ML estimates for real and hypothetical materials (not calculations):

[ML-hybrid DFT (HSE06)] cubic RbCeRuH₆ in F-43m, No. 216: estimated band gap = 3.06 eV
[ML-r2SCAN+rVV10] bilayer Ta3IrSe8 (remark: this method failed a lab check): work of separation = 0.342 J/m²